Surrogate-model predictions

According to surrogate HSE06, a La–Ni defect pair (La_Hf–Ni_i) in monoclinic HfO2 in P21/c, No. 14 has an E_bind for Fermi energy at mid-gap (> 0 is attractive) of 0.51 eV.